Estimates, from a fitted model

For each compound: ML-estimated energy gap [eV]; ML-estimated heat of formation [eV/atom]; ML-estimated average volume per atom [Å³]; ML-estimated thermal conductivity λ [W/(m K)]
RuP3GeO11: 2.4 -2.10 12.11 3.56
Lu0.4Ho0.6VO4: 3.7 -3.16 13.13 6.5
Cd3Sn0.99Bi2.01Se8: 1.0 -0.47 26.8 0.463
Al2GeSiSe6: 2.3 -0.72 24.4 1.31
InFe2RuO6: 1.1 -1.56 10.95 6.8
La3InCuSe7: 1.8 -1.64 26.1 0.77
Mg(OsO4)2: 1.3 -1.30 15.99 3.72
MnZnSnGeN4: 1.9 -0.31 12.77 10.6
In0.95Ga0.05N: 1.0 -0.11 15.17 42.8
GaCoO3: 2.1 -1.77 9.30 9.2
Na2Hg3Se4 [Ibam, #72]: 1.6 -0.57 26.0 0.482
K3Ga3Sn7Se20: 2.0 -0.68 29.1 0.68
Ga5Ge(SnTe3)4: 0.66 -0.36 30.4 0.69
Al0.03Ga0.97As: 1.5 -0.42 22.7 18.9
Rb2PdSe2: 1.5 -1.01 29.4 1.35
Ag2GeS4Tl2: 2.1 -0.35 23.9 0.350
K2Ba(SnSe3)2: 2.1 -1.11 31.9 0.56
Li0.9Zn0.1Ge1.8Ga0.2N3: 3.7 -0.52 11.35 14.1
H0.8Li0.2I: 4.6 -0.37 29.2 1.03
Rb2TeI5.6Cl0.4: 1.4 -0.87 42.5 0.409
CaSe2: 2.0 -1.49 25.4 2.13
Ba2Ca13MoPd3O24: 2.2 -2.68 13.50 1.72
Zr0.4Se0.6O2: 5.0 -2.03 15.57 2.76
GeI3.6Br0.4: 2.3 -0.34 41.6 0.53